These calculated values have been blurred a little, so none is exact.

For reference, the approximate r2SCAN+rVV10 with HSE06 band edges band offset CBM(film) − CBM(substrate) for cubic CdSe(110) on polar orthorhombic ZrO2(110) is -1.39 eV.
Question: For Fm-3m MgS(100) on R-3m KPrTe2(10-11) (remark: 4f levels left out), what is the band offset CBM(film) − CBM(substrate) in approximate r2SCAN+rVV10 with HSE06 band edges? Answer: 1.0 eV.
Modelling AcOBr(001) on InGaSb2(001) [zincblende (100)] with approximate r2SCAN+rVV10 with HSE06 band edges, one finds that the band offset CBM(film) − CBM(substrate) is about 1.89 eV.
We consider Cu2SiSe3(010) on SrCN2(01-12), for which the approximate r2SCAN+rVV10 with HSE06 band edges band offset CBM(film) − CBM(substrate) is 0.2 eV.
When hexagonal BN(0001) on tetragonal GeO2(110) is treated with approximate r2SCAN+rVV10 with HSE06 band edges, the band offset CBM(film) − CBM(substrate) is 4.13 eV.
Approximate r2SCAN+rVV10 with HSE06 band edges predicts the band offset CBM(film) − CBM(substrate) for R-3m Sr3P2O8(01-12) on F-43m InAs(110) to be about 4.28 eV.
Estimated band offset CBM(film) − CBM(substrate) for SnO2(101) on WSe2(0001) (approximate r2SCAN+rVV10 with HSE06 band edges): about -1.5 eV.
Based on approximate r2SCAN+rVV10 with HSE06 band edges, the band offset CBM(film) − CBM(substrate) for P42/mnm GeO2(110) on F-43m InP(110) is estimated at about 0.18 eV.
With exchange and correlation described by approximate r2SCAN+rVV10 with HSE06 band edges, the band offset CBM(film) − CBM(substrate) for SiO2(101) [I-42d] on MgMoN2(0001) is 2.27 eV.
Result for PbTi3O7(001) on CaMoO4(112), approximate r2SCAN+rVV10 with HSE06 band edges level, band offset CBM(film) − CBM(substrate): 0.5 eV.
We consider TbN(100) on BP(110) (remark: 4f levels left out), for which the approximate r2SCAN+rVV10 with HSE06 band edges band offset CBM(film) − CBM(substrate) is about -0.4 eV.
Using approximate r2SCAN+rVV10 with HSE06 band edges, we find that the band offset CBM(film) − CBM(substrate) for BaAgSb(0001) on AlAs(111)A is about -0.77 eV.
[approximate r2SCAN+rVV10 with HSE06 band edges] The band offset CBM(film) − CBM(substrate) for Zr2N2S(0001) on Hf2N2S(0001) is about -0.81 eV.
In the case of Sb2Te3(0001) on MgPSe3(0001), the band offset CBM(film) − CBM(substrate) from approximate r2SCAN+rVV10 with HSE06 band edges is about -1.05 eV.
According to approximate r2SCAN+rVV10 with HSE06 band edges, the band offset CBM(film) − CBM(substrate) for P21/c NdS2(100) on R-3m Bi4Te3(10-11) (remark: 4f levels left out) equals 0.00 eV.
